| formula | theory | remark | result |
|---|---|---|---|
| Fm-3m ScN(100) on I-42d SiO2(101) | ML-r²SCAN+rVV10 with HSE06 band edges | - | VBO (ScN relative to SiO2) 3.42 eV |
| calcium fluoride (110)/silver gallium telluride (110) | ML-r²SCAN+rVV10 with HSE06 band edges | - | VBO (CaF2 relative to AgGaTe2) -5.12 eV |
| strontium sulfide (100)/tungsten trioxide (001) | ML-r²SCAN+rVV10 with HSE06 band edges | - | VBO (SrS relative to WO3) 1.89 eV |
| RbLaO2(0001)/cadmium germanium arsenide (101) | ML-r²SCAN+rVV10 with HSE06 band edges | - | VBO (RbLaO2 relative to CdGeAs2) -0.13 eV |
| Fm-3m LuN(100) on Pm-3m BaSnO3(110) | ML-r²SCAN+rVV10 with HSE06 band edges | - | VBO (LuN relative to BaSnO3) 2.76 eV |
| Pmn21 Ag3AsS4(010) on P63mc PbI2(0001) [4H polytype] | ML-r²SCAN+rVV10 with HSE06 band edges | - | VBO (Ag3AsS4 relative to PbI2) 0.52 eV |
| tin selenide (010) (Cmcm)/phosphorus(010) | ML-r²SCAN+rVV10 with HSE06 band edges | - | VBO (SnSe relative to P) 0.01 eV |
| lead chlorofluoride (001)/sodium phosphide (0001) | ML-r²SCAN+rVV10 with HSE06 band edges | - | VBO (PbClF relative to Na3P) -3.92 eV |
| scandium tantalate (010)/tantalum(V) nitride (110) | ML-r²SCAN+rVV10 with HSE06 band edges | - | VBO (ScTaO4 relative to Ta3N5) -2.39 eV |
| cubic hafnium oxide (110)/tungsten diselenide (0001) | ML-r²SCAN+rVV10 with HSE06 band edges | - | VBO (HfO2 relative to WSe2) -1.32 eV |
| barium fluoride (110)/strontium hydride (100) | ML-r²SCAN+rVV10 with HSE06 band edges | - | VBO (BaF2 relative to SrH2) -4.42 eV |
| RbNdSe2(10-14)/tin dioxide (101) | ML-r²SCAN+rVV10 with HSE06 band edges | 4f levels left out | VBO (RbNdSe2 relative to SnO2) 2.20 eV |
| Ba2OTe(001)/iron disulfide (100) | ML-r²SCAN+rVV10 with HSE06 band edges | - | VBO (Ba2OTe relative to FeS2) 1.07 eV |
| sodium nitrate (10-14)/bismuth phosphate (10-10) | ML-r²SCAN+rVV10 with HSE06 band edges | - | VBO (NaNO3 relative to BiPO4) 0.28 eV |
| trigonal germanium dioxide (10-11)/barium oxide (100) | ML-r²SCAN+rVV10 with HSE06 band edges | - | VBO (GeO2 relative to BaO) -2.92 eV |
| BiAlO3(11-20)/dysprosium oxide (110) | ML-r²SCAN+rVV10 with HSE06 band edges | 4f levels left out | VBO (BiAlO3 relative to Dy2O3) 0.34 eV |